According to ML-r2SCAN, the (211) tetragonal Pd2Ga6Ta3Sr3 surface (space group I4/mmm) has an adsorption energy of F by r2SCAN of -2.75 eV.

At the ML model of the study of adsorption in HSE06+D4 (starting from r²SCAN's structures) level, the (010) triclinic KNdS2O8 surface (space group P-1) shows an adsorption energy of H2O by HSE06+D4 of -0.98 eV.

At the ML-RPBE level, the (210) surface of CuIrSi (space group Pnma) shows an adsorption energy of H by RPBE of -0.38 eV.

According to ML-RPBE, the (011) monoclinic CoPd3PtGe3 surface (space group Pm) has an adsorption energy of H by RPBE of -0.20 eV.

According to an ML model of the study of adsorption in HSE06 (starting from r²SCAN's structures), the (001) surface of SrRuSn (space group P4/nmm) has an adsorption energy of H by HSE06 of -0.03 eV.

According to ML-RPBE, the (100) monoclinic Au3Pt9CrHf3 surface (space group C2/m) has an adsorption energy of OH by RPBE of 0.35 eV.

At the ML-r2SCAN level, the (001) tetragonal Ni5Mn surface (space group P4/mmm) shows an adsorption energy of OH by r2SCAN of -0.62 eV.

At the ML-r2SCAN level, the (110) tetragonal Fe2MoTa3 surface (space group P4/mmm) shows an adsorption energy of N by r2SCAN of -2.60 eV.

At the ML-r2SCAN level, the (110) cubic BiRu2Y surface (space group Fm-3m) shows an adsorption energy of O by r2SCAN of -1.30 eV.

According to ML-RPBE, the (111) tetragonal HfMgSc surface (space group P4/nmm) has an adsorption energy of CH3 by RPBE of 0.02 eV.

At the ML-r2SCAN level, the (100) orthorhombic CoZrSi2 surface (space group Immm) shows an adsorption energy of H2O by r2SCAN of -1.05 eV.

According to ML-RPBE, the (201) monoclinic Sb4Pd3O3 surface (space group Cm) has an adsorption energy of H by RPBE of -0.19 eV.

At the ML-RPBE level, the (11-21) hexagonal V6YGe6 surface (space group P6/mmm) shows an adsorption energy of C by RPBE of 1.43 eV.

At the ML model of the study of adsorption in HSE06+D4 (starting from r²SCAN's structures) level, the (010) monoclinic VCr2FeMgLiS8 surface (space group C2/m) shows an adsorption energy of H2O by HSE06+D4 of -1.01 eV.

According to ML-RPBE, the (010) orthorhombic ZnAg2Cu surface (space group Imm2) has an adsorption energy of N by RPBE of 1.70 eV.

At the ML-RPBE level, the (01-12) rhombohedral W4As6S3 surface (space group R3m) shows an adsorption energy of O by RPBE of 0.02 eV.

According to an ML model of the study of adsorption in HSE06+D4 (starting from r²SCAN's structures), the (0001) rhombohedral Mo2Ta2O11 surface (space group R-3m) has an adsorption energy of OH by HSE06+D4 of 2.67 eV.

According to ML-RPBE, the (100) surface of manganochromite (manganese(II) chromite) has an adsorption energy of H by RPBE of 0.37 eV.

According to an ML model of the study of adsorption in HSE06 (starting from r²SCAN's structures), the (001) surface of LaPt2CuZn (space group I-4m2) has an adsorption energy of F by HSE06 of -1.88 eV.

According to ML-RPBE, the (0001) surface of Sc4Ir2ZnGa (space group R-3m) has an adsorption energy of O by RPBE of -1.92 eV.

According to ML-RPBE, the (001) triclinic SnCuAsTe surface (space group P1) has an adsorption energy of H by RPBE of 0.18 eV.

At the ML-RPBE level, the (112) tetragonal Cu21Be7CeS30 surface (space group I-42m) shows an adsorption energy of H by RPBE of -0.54 eV.

According to ML-r2SCAN, the (100) Co2Si-type dinickel germanide surface has an adsorption energy of H by r2SCAN of -0.17 eV.

According to ML-RPBE, the (10-10) hexagonal CuHfGe surface (space group P-62m) has an adsorption energy of HCOO by RPBE of -3.01 eV.

According to ML-RPBE, the (001) monoclinic Np2S surface (space group C2/m) has an adsorption energy of C by RPBE of 1.81 eV.

At the ML model of the study of adsorption in HSE06 (starting from r²SCAN+rVV10's structures) level, the (0001) trigonal Sn3Ga6TeSe2 surface (space group P3m1) shows an adsorption energy of O by HSE06 of 1.32 eV.

At the ML-BEEF-vdW, on RPBE's structures level, the (100) tetragonal Ga3CuPd4Ba2 surface (space group P-4m2) shows an adsorption energy of CO by BEEF-vdW of -0.95 eV.

According to ML-r2SCAN, the (010) surface of Au5ZnGa (space group Cmcm) has an adsorption energy of S by r2SCAN of -0.38 eV.

According to ML-r2SCAN, the (10-11) rhombohedral Fe8CoMg3 surface (space group R3m) has an adsorption energy of CO by r2SCAN of -2.11 eV.

At the ML-RPBE level, the (100) tetragonal titanium(IV) oxide surface (space group P4_2/mnm) shows an adsorption energy of OH by RPBE of 1.90 eV.

According to an ML model of the study of adsorption in HSE06+D4 (starting from r²SCAN's structures), the (110) cubic MnGeF6 surface (space group Fm-3m) has an adsorption energy of CO by HSE06+D4 of -0.54 eV.

According to ML-r2SCAN, the (0001) surface of Y9Ge2CN4 (space group P3) has an adsorption energy of Cl by r2SCAN of -3.52 eV.